{"formula": "Au2 Pd1 Zn4 Zr2", "sg": "P3m1", "xc": "ML-r2SCAN", "predicted band-gap energy [eV]": 0.00}